compound	space group	case	method	Λ_median of heat-carrying phonons [nm]
monoclinic Cd₂MgTe₃	Cc	at 300 K	ML-r2SCAN+rVV10	157
rhombohedral Cs₄KLiGa₂Cl₁₂	R3̄m	at 300 K	ML-DFT (r2SCAN)	9
Sr2Ca2BiAsO	Cmc21	at 300 K	ML-r2SCAN+rVV10	34
monoclinic Sb₂PO₆	C2/m	at 300 K	ML-r2SCAN+U	12
orthorhombic K₂Hg₃S₄	Ibam	at 300 K	ML-DFT (r2SCAN)	8
monoclinic FrAg₂AuS₂	C2/m	at 300 K	ML-r2SCAN+rVV10	8
monoclinic Sr₂Bi₂O₂S₃	C2/m	at 300 K	ML-r2SCAN+rVV10	10
monoclinic CuSiSeO₆	P2₁	at 300 K	ML-DFT (r2SCAN)	27
La6NiGe2S14	P3	at 300 K	ML-DFT (r2SCAN)	48
trigonal Ca₁₀(O₂)(PO₄)₆	P3̄	at 300 K	ML-DFT (r2SCAN)	8
cubic GeC	F4̄3m	at 300 K	ML-DFT (r2SCAN)	520
MgGa2Se2S2	R-3m	at 300 K	ML-r2SCAN+rVV10	73